Estimates, from a fitted model

compound | ML-estimated thermal conductivity [W/m·K]
Cs2Se: 0.78
MnSiP2: 12.5
Na0.6Li0.4VO3: 2.29
RbBa2F5: 1.71
CaSbGaS4: 1.05
Sr2HgSe3: 0.72
In7LiGe3Se3S2: 0.85
BiCl2CsS: 0.495